About these data: all values are estimated by a machine-learned model of the named method and are neither calculated nor measured. Some random noise has been added.

Q: What is the ML-estimated r2SCAN meta-GGA relaxed film-substrate work of separation for tantalum(110) deposited over an amount of C equivalent to 1/2 ML on corundum-type alumina(11-20) (remark: not checked against measurements)? A: 1.00 J m⁻².
Question: For baddeleyite-type hafnium oxide (001) covered first with 12.6 atoms of Mg per square nanometre and then with ruthenium(0001) (remark: not checked against measurements), what is the separation energy per unit area (after relaxation, impurity kept on the side that minimizes the energy) in ML-estimated r2SCAN meta-GGA? Answer: 1.08 J m⁻².
In the ML-estimated r2SCAN meta-GGA description of an overlayer of platinum(111) on corundum-type alumina(11-20) with Ti at 1/4 monolayer coverage at the buried interface (remark: not checked against measurements), the work of separation (relaxed, with the impurity staying on whichever surface gives the lower energy) is 1.5 J m⁻².
For an overlayer of silver(111) on baddeleyite-type hafnium oxide (111) with S at an areal density of 8.2 nm^-2 at the buried interface (remark: this method failed a lab check: a work of adhesion's change between two substrates), the relaxed separation energy per unit area expected from ML-estimated r²SCAN+rVV10 is 0.5 J m⁻².
Here the relaxed separation work for the silver(111)/α-cristobalite-type silica(101) stack with 7.3e14 atoms/cm² of H between the layers (remark: not checked against measurements) is given by ML-estimated r2SCAN meta-GGA as 0.0 J m⁻².
Entry for iron(110) in contact with sodium chloride (110) across an interface containing N at 7.6 atoms per nm² (remark: not checked against measurements): ML-estimated r2SCAN meta-GGA separation energy per unit area (after relaxation, impurity kept on the side that minimizes the energy) = 0.3 J m⁻².
ML-estimated r2SCAN meta-GGA puts the interfacial work of separation for the platinum(111)/TiSi-terminated pentatitanium trisilicide (0001) junction incorporating C at 6.3 atoms per nm² (remark: not checked against measurements) at 2.7 J m⁻².
In ML-estimated r2SCAN meta-GGA, the separation energy per unit area (after relaxation, impurity kept on the side that minimizes the energy) associated with the nickel monoaluminide (110)/tungsten monoboride (110) junction incorporating 0.78 ML of C (remark: not checked against measurements) is about 2.1 J m⁻².
The predicted separation energy per unit area (after relaxation, impurity kept on the side that minimizes the energy) for an overlayer of antimony(0001) on Si-terminated pentatungsten trisilicide (110) with 3.7 atoms of Cr per square nanometre at the buried interface (remark: not checked against measurements), using ML-estimated r2SCAN meta-GGA, is about 1.3 J m⁻².
For a system consisting of an interface holding 0.83 ML of Ti between tin(100) and tantalum disilicide (10-11) (remark: this method has passed no lab check, and failed one on pairs that react), the ML-estimated r²SCAN+rVV10 work of separation is 2.2 J m⁻².
Evaluating the relaxed interfacial work of separation for a layer of cadmium(0001) on a substrate of B-terminated scandium diboride (11-21) with N at 1.00 monolayer coverage sandwiched between them (remark: not checked against measurements) with ML-estimated r2SCAN meta-GGA gives about 0.55 J m⁻².
Applied to cobalt(0001) deposited over 1.1e15 atoms/cm² of F on scandium phosphate (100) (remark: not checked against measurements), ML-estimated r2SCAN meta-GGA gives the relaxed work of adhesion as 0.03 J m⁻².
Based on ML-estimated r²SCAN+rVV10, the interfacial work of separation for silver(001) bonded to Ta-terminated ε-TaN-type tantalum nitride (0001) with H impurities at 5.1e14 cm⁻² in between (remark: this method has passed no lab check, and failed one on pairs that react) is estimated at 2.4 J m⁻².
This section concerns titanium nitride (001)/C49-type titanium disilicide (111) with O at 13.1 atoms per nm² between film and substrate (remark: not checked against measurements), whose film-substrate work of separation (including relaxation, with the impurity remaining on the surface where it is more stable) in ML-estimated r2SCAN meta-GGA is about 0.0 J m⁻².
Q: What is the ML-estimated r²SCAN+rVV10 film-substrate work of separation (including relaxation, with the impurity remaining on the surface where it is more stable) for a film of chromium(110) on vanadium carbide (001) with Cl at 10.4 atoms per nm² at the interface (remark: this method has passed no lab check, and failed one on pairs that react)? A: 0.6 J m⁻².
